# Surrogate-model predictions for real and hypothetical materials (not simulated directly)

Crystal & Functional & Remark & Separation work [J/m2] \\
\hline
NiS(11$\bar{2}$0) with a Ni$_{2}$Si(001) overlayer & ML-r2SCAN+rVV10 & this method failed a lab check & 2.39 \\
P-43m Cu3VSe4(110) on Aea2 Si2CN4(100) & ML-r2SCAN+rVV10 & this method failed a lab check & 0.71 \\
CdGeAs$_{2}$(101) with a HfSiS(001) overlayer, fit 2 & ML-r2SCAN+rVV10 & this method failed a lab check & 0.30 \\
cubic GaN(110) with a SrHfO$_{3}$(001) overlayer & ML-r2SCAN+rVV10 & this method failed a lab check & 2.31 \\